Formula & Functional & Remark & Energy of formation from the elements [eV atom⁻¹] \\
\hline
amorphous Fe0.94P0.06 & ML-r2SCAN & a learned potential made the glass & 0.05 \\
amorphous S96H4 at 3.355 g/cm³ & ML-r²SCAN+rVV10 & a learned potential made the glass & 0.30 \\
amorphous Hf45Si30Al25 oxide & ML-r²SCAN+rVV10 & a learned potential made the glass & -3.35 \\
amorphous Hf0.53Al0.4Ba0.07O1.73 & ML-r²SCAN+rVV10 & a learned potential made the glass & -3.53 \\
amorphous Te0.68Ga0.27W0.05 & ML-r²SCAN+rVV10 & a learned potential made the glass & -0.17 \\
amorphous Zr0.51H0.49 (mass density 2.156 g cm⁻³) & ML-r²SCAN+rVV10 & a learned potential made the glass & -0.36 \\
amorphous C0.43H0.41O0.09Si0.07 (mass density 1.916 g cm⁻³) & ML-r²SCAN+rVV10 & a learned potential made the glass & -0.26 \\
amorphous Zr0.79Ta0.21O2.1 & ML-r²SCAN+rVV10 & a learned potential made the glass & -3.53 \\
amorphous Ti0.47La0.32Al0.21O1.73 & ML-r²SCAN+rVV10 & a learned potential made the glass & -3.49 \\
amorphous Hf0.8Sn0.2Ox & ML-r²SCAN+rVV10 & a learned potential made the glass & -3.31 \\
amorphous aluminum barium tellurium oxynitride (Ba/(Al+Ba+Te) = 0.26, Te/(Al+Ba+Te) = 0.2, N/(N+O) = 0.13) & ML-r²SCAN+rVV10 & a learned potential made the glass & -2.63 \\
amorphous Ti0.48Nb0.25N0.2Zr0.07 & ML-r2SCAN & a learned potential made the glass & -0.54 \\
amorphous W0.7Sn0.3O2.7 & ML-r²SCAN+rVV10 & a learned potential made the glass & -2.10 \\
amorphous silicon-boron-nitrogen-hydrogen (12 at.% Si, 15 at.% B, 34 at.% N and 39 at.% H, mass density 1.727 g cm⁻³) & ML-r²SCAN+rVV10 & a learned potential made the glass & -0.70 \\
amorphous Ti67H33 at 2.236 g/cm³ & ML-r²SCAN+rVV10 & a learned potential made the glass & -0.16 \\
amorphous Ni51Sn35Ca14 oxide & ML-r²SCAN+rVV10 & a learned potential made the glass & -1.85 \\
amorphous As12Se57Te31 & ML-r²SCAN+rVV10 & a learned potential made the glass & 0.08 \\
amorphous Si46Li37Y17 oxide & ML-r²SCAN+rVV10 & a learned potential made the glass & -3.03 \\
amorphous Te0.59Ge0.23As0.18 & ML-r²SCAN+rVV10 & a learned potential made the glass & 0.08 \\
amorphous Al95Li5 oxide & ML-r²SCAN+rVV10 & a learned potential made the glass & -3.20 \\
amorphous Si-N-C (23 at.% N and 20 at.% C, balance Si, mass density 2.552 g cm⁻³) & ML-r²SCAN+rVV10 & a learned potential made the glass & -0.21 \\
amorphous Sc68H27Nb5 at 1.970 g/cm³ & ML-r²SCAN+rVV10 & a learned potential made the glass & -0.23 \\
amorphous La65Hf20Mo12Si3 oxynitride with 11% N & ML-r²SCAN+rVV10 & a learned potential made the glass & -3.34 \\
amorphous Hf82Sr18 oxynitride with 17% N & ML-r²SCAN+rVV10 & a learned potential made the glass & -3.32 \\
amorphous Hf0.34Ti0.26La0.24Zr0.16O1.88 & ML-r²SCAN+rVV10 & a learned potential made the glass & -3.65 \\
amorphous Zr56Al33Ta11 oxide & ML-r²SCAN+rVV10 & a learned potential made the glass & -3.45 \\
amorphous Te0.46Ge0.29In0.25 & ML-r²SCAN+rVV10 & a learned potential made the glass & -0.09 \\
a-SiBTiYOx (Si:B:Ti:Y = 45:20:19:16) & ML-r²SCAN+rVV10 & a learned potential made the glass & -3.09 \\
amorphous Mg0.54Si0.46O1.46 & ML-r²SCAN+rVV10 & a learned potential made the glass & -2.99 \\
amorphous Zr0.55Nb0.27Ta0.1Te0.08O2.19 & ML-r²SCAN+rVV10 & a learned potential made the glass & -3.17 \\
amorphous Al78Si16Mo6 oxide & ML-r²SCAN+rVV10 & a learned potential made the glass & -3.10 \\
amorphous Ni0.44Mo0.41Hf0.15 & ML-r2SCAN & a learned potential made the glass & 0.02 \\